## Hf6N (P-31m)
ML-r2SCAN results
electrical resistivity at 300 K: 83 uOhm cm

## amorphous 45Ta2O5·33Al2O3·22P2O5
ML-r2SCAN+rVV10 results
remark: a learned potential made the glass
mass density: 5.09 g/cc